A machine-learned model estimated all of the following values to approximate the stated functional; they are not calculations or measurements. Some random noise has been added.

Next is the Ru(0001)/MoO2(010) (tugarinovite type) interface with an amount of S equivalent to 0.54 ML (remark: this method has passed no lab check, and failed one on pairs that react), where estimated r2SCAN+rVV10 puts the interfacial work of separation at 0.35 J m-2.
Entry for the Co_i defect where Gd3Si5 meets Si(110) (remark: an idealized interface): estimated r2SCAN segregation energy per atom (most stable interface position minus a position inside the semiconductor) = -1.8 eV.
The entry for a single Al atom replacing Ge at the plane of contact between ZrNi2Ga and Ge(110) (remark: an idealized interface) records the estimated r2SCAN segregation energy per atom (most stable interface position minus a position inside the semiconductor) as about -1.45 eV.
Estimated HSE06 predicts the binding energy (positive if they attract) (between neutral defects) for Be<sub>Si</sub>-Hf<sub>i</sub> in zinc-blende Si<sub>0.5</sub>Ge<sub>0.5</sub> (an ordered alloy) to be about 2.12 eV.
With the estimated HSE06 functional, the binding energy (positive if they attract) (between neutral defects) for a vacancy of O next to interstitial S in rutile SnO2 (P42/mnm) works out to 5.2 eV.
The estimated r2SCAN number for the segregation energy per dopant atom of the Al interstitial at the interface of Tl on Si(001) (remark: an idealized interface) is about -2.0 eV.
